Surrogate-model predictions

Si-I, cobalt-hydrogen pair (Co_{i}–H_{i}) by ML-predicted HSE06 -> binding energy E_b (energy released on pairing) for E_F at the CBM 1.21 eV
baddeleyite-type HfO2, lutetium-molybdenum pair (Lu_{Hf}–Mo_{Hf}) by ML-HSE06 -> binding energy E_b (energy released on pairing) for neutral pair from neutral constituents 3.05 eV
4H-SiC in No. 186, chlorine-nitrogen pair (Cl_{C}–N_{C}) by surrogate HSE06 -> binding energy E_b (energy released on pairing) for Cl_{C}•• + N_{C}• -> (Cl_{C}-N_{C})••• -0.68 eV
CaF2 in Fm-3m, In on Ca's site next to a vacancy of F by ML-HSE06 -> binding energy E_b (energy released on pairing) for E_F at midgap -0.4 eV